monoclinic La2SrBr8 in C2/m, #12 by ML-r2SCAN+rVV10 => shear modulus G 10.3 GPa